Neither calculated nor measured, every value below is a machine-learned model's estimate of what the named method would find. Some random noise has been added.

The segregation energy (best interface site versus semiconductor bulk, negative values favour pile-up) obtained with ML-r²SCAN for an interface between a-Ga$_{0.9}$Al$_{0.1}$O$_{1.5}$ and Si(001) containing an extra Pt atom between lattice sites (remark: an idealized interface; a learned potential made the glass) is -0.1 eV.
Result for Te occupying one Si site at the interface of SiGe(001) with an overlayer of a-Hf$_{0.7}$Al$_{0.3}$O$_{1.59}$N$_{0.18}$ (remark: an idealized interface; a learned potential made the glass), ML-r²SCAN level, segregation energy (best interface site versus semiconductor bulk, negative values favour pile-up): -0.86 eV.
In ML-r²SCAN, the interfacial dopant segregation energy associated with a single Ag interstitial where a-Y$_{0.8}$Ta$_{0.2}$O$_{1.7}$ meets SiGe$_{3}$(001) (remark: an idealized interface; a learned potential made the glass) is -1.07 eV.
If ML-r²SCAN is used for the TiCu$_{2}$Al (relaxed from COD 1541231)/Ge(111) interface with Zn at an interstitial site (remark: an idealized interface), the resulting best-site segregation energy is -2.2 eV.
In the ML-r²SCAN description of the NiP$_{3}$/Si(110) interface with an interstitial Ti atom (remark: an idealized interface), the interfacial dopant segregation energy is -1.8 eV.
